Estimates, from a fitted model

ML-estimated melting point T_m [kelvin]
RbSm2CuO4 = 1700
Hf0.8Ta0.2O = 2700
Hf4NCl13 = 760
K2MgSi5S12 = 1000
NaRb2InF6 = 1300
Cu2Sn0.53Si0.47S3 = 1200
Li8HfS6 = 1400
Te0.06PdSe1.94 = 970